Approximate values from a learned model.

CuZn2(PO4)2 (space group P-1), (100) surface by an ML model of the study of adsorption in HSE06+D4 (starting from r2SCAN+rVV10's structures) -> adsorption energy of H by HSE06+D4 -0.2 eV
(110)-oriented Ca₂ScPd₂ surface (space group P4/mbm) by ML-r²SCAN -> adsorption energy of NH3 by r2SCAN -0.9 eV
(110)-oriented V₅Ir surface (space group Cmmm) by ML-RPBE -> adsorption energy of H by RPBE -0.8 eV
(001)-oriented LaCoAl₄ surface (space group P4/nmm) by ML-r²SCAN -> adsorption energy of O by r2SCAN -2.4 eV
(103)-oriented Y₂BZr₂ surface (space group I4/mmm) by ML-RPBE -> adsorption energy of S by RPBE -3.7 eV
(10-10)-oriented Hf₃PdAl₃Ge₂ surface (space group P-62m) by ML-RPBE -> adsorption energy of OH by RPBE -1.8 eV
ZrMn2FeIr4Ga2 (space group P4/mmm), (112) surface by ML-RPBE -> adsorption energy of C by RPBE 1.7 eV
(302)-oriented Y₂IrPdAl₄ surface (space group Amm2) by an ML model of the study of adsorption in HSE06+D4 (starting from r2SCAN+rVV10's structures) -> adsorption energy of CO by HSE06+D4 -2.0 eV
(11-20)-oriented Ba₂Zn₁₂Fe₆Cu₄Pt surface (space group P6₃/mmc) by ML-RPBE -> adsorption energy of N by RPBE -0.3 eV
(110)-oriented ScRu₄Sb₄ surface (space group I4/m) by ML-RPBE -> adsorption energy of O by RPBE 0.1 eV
ZrPd2Ga (space group Fm-3m), (311) surface by an ML model of the study of adsorption in HSE06+D4 (starting from r2SCAN's structures) -> adsorption energy of H by HSE06+D4 -0.8 eV
(100)-oriented AuGeN surface (space group P-4m2) by ML-r²SCAN -> adsorption energy of CO by r2SCAN -0.8 eV
(001)-oriented Ni₂BeGe surface (space group Fmmm) by ML-RPBE -> adsorption energy of O by RPBE 0.0 eV
(10-17)-oriented Sc₂ON surface (space group R-3m) by an ML model of the study of adsorption in HSE06 (starting from r2SCAN+rVV10's structures) -> adsorption energy of CO by HSE06 -1.3 eV
(11-3)-oriented YPd₂Al₃ surface (space group C2/m) by an ML model of the study of adsorption in HSE06 (starting from r2SCAN's structures) -> adsorption energy of Cl by HSE06 -2.0 eV
Ni2HgCd (space group F-43m), (331) surface by ML-RPBE -> adsorption energy of O by RPBE 0.8 eV
(001)-oriented LuPd₃ surface (space group Pm) by an ML model of the study of adsorption in HSE06 (starting from r2SCAN's structures) -> adsorption energy of O by HSE06 0.4 eV
ZrTiN2 (space group R-3m), (10-14) surface by an ML model of the study of adsorption in HSE06+D4 (starting from r2SCAN's structures) -> adsorption energy of S by HSE06+D4 -1.4 eV
(001)-oriented V₁₂TiGe₃ surface (space group Pmmm) by ML-RPBE -> adsorption energy of H by RPBE -0.9 eV
(100)-oriented Mn₂FeGa surface (space group P4/mmm) by ML-r²SCAN -> adsorption energy of O by r2SCAN -1.3 eV
(101)-oriented Rh₅SnGe surface (space group P4/mmm) by ML-RPBE -> adsorption energy of H by RPBE -0.5 eV
CaMnFeSi2 (space group I-4m2), (001) surface by ML-RPBE -> adsorption energy of CH by RPBE 1.3 eV
(1-10)-oriented Li₂Fe₂As₈P₆Ir₃ surface (space group P1) by ML-RPBE -> adsorption energy of OH by RPBE -0.3 eV
(001)-oriented MgPt₅Zn surface (space group P4/mmm) by ML-RPBE -> adsorption energy of O by RPBE 1.3 eV